Surrogate-model predictions

{"compound": "rutile GeO2", "space_group": "P42/mnm", "system": "Sb on Ge's site next to interstitial Li", "method": "surrogate HSE06", "association energy (energy released on pairing) for Sb_Ge^+ + Li_i^+ -> (Sb_Ge–Li_i)^2+ [eV]": -0.36}